In place of calculations or measurements, all entries below give a machine-learned model's estimate of what the named method would yield. Some random noise has been added.

Here the binding energy (positive if they attract) (between neutral defects) for a Mo-on-Al substitution complexed with a Se-on-N substitution in AlN is given by estimated HSE06 as about 1.1 eV.
Density functional theory with estimated HSE06 puts the binding energy (positive if they attract) (between neutral defects) for the chromium–manganese complex (Cr<sub>i</sub>–Mn<sub>i</sub>) in ZrSiO<sub>4</sub> (I4<sub>1</sub>/amd) at 1.26 eV.
The entry for Al₃Sc(111) on TiSi₂(111) (C49 type) with 2.9 N atoms per square nanometre between them (remark: not checked against measurements) records the estimated r2SCAN relaxed separation energy per unit area as 1.6 J/m².
As for Hf-terminated aluminium diboride-type HfB₂(0001) covered first with 8.4 atoms/nm² of Zr and then with Zr(0001) (remark: this method has passed no lab check, and failed one on pairs that react), the relaxed work of adhesion with estimated r2SCAN+rVV10 comes out at 3.72 J/m².
Property: binding energy (positive if they attract) (between neutral defects); system: an Ag–vacancy defect pair (Ag$_{\mathrm{i}}$–V$_{\mathrm{Mg}}$) in MgO; estimated HSE06 value: 10.0 eV.
The estimated HSE06 binding energy E_b (energy cost of separating the pair) for neutral pair from neutral constituents for substitutional antimony on the oxygen site adjacent to a nitrogen interstitial defect in ceria (CeO₂) is 0.8 eV.
The segregation energy (best interface site versus semiconductor bulk, negative values favour pile-up) that estimated r2SCAN assigns to an extra Cu atom between lattice sites at the interface that Si(100) forms with Ca (fcc) (remark: an idealized interface) is -1.45 eV.
Estimated HSE06 | the Sr_{Ge}-Mg_{Ge} complex in diamond-cubic germanium (Fd-3m) | complex binding energy for neutral pair from neutral constituents (positive if bound) | 2.25 eV
Based on estimated HSE06, the pair binding energy for neutral pair from neutral constituents (> 0 is attractive) for Se on the O site neighboring a Mo interstitial defect in monoclinic HfO2 is estimated at 0.4 eV.
The cluster binding energy (isolated neutral vacancy and dopants minus the neutral cluster) that estimated HSE06 assigns to a vacant site bordered by two B and one Zn in substitutional positions in diamond-cubic Ge (Fd-3m, No. 227) is about 1.0 eV.
The table lists the estimated HSE06 association energy (isolated defects minus complex) for neutral pair from neutral constituents for Al$_{\mathrm{Si}}$-Ta$_{\mathrm{Si}}$ in diamond cubic silicon as 0.73 eV.
For a system consisting of a vacancy with one Ge on neighbouring lattice sites in diamond cubic Si (Fd-3m) with an interstitial Cr atom attached, the estimated HSE06 interstitial trapping energy (energy before capture minus energy after, neutral charge states throughout) is 3.4 eV.
Entry for a vacancy of O next to Te on O's site in alpha-SnO (P4/nmm): estimated HSE06 binding energy of the complex (energy cost of separating the pair) for neutral pair from neutral constituents = 0.6 eV.
Property: interstitial binding energy (relative to the existing neutral cluster and a distant neutral interstitial, positive if bound); system: the vanadium interstitial bound to a complex of one vacancy and three Sb on adjoining lattice sites in Ge; estimated HSE06 value: about 2.2 eV.
